Learned estimates of DFT results for possibly hypothetical materials (not calculations):

| formula | space group | method | absorptive part of the interband relative permittivity at 3 eV |
|---|---|---|---|
| Sr2Au2Sc6Si3 | P4/m | ML-DFT (r2SCAN) | 9.9 |